Properties predicted by machine learning

compound	space group	system	theory	median lifetime of heat-carrying phonons [ps]
Cs3SbTe3	P213	at 300 K	ML-r2SCAN+rVV10	7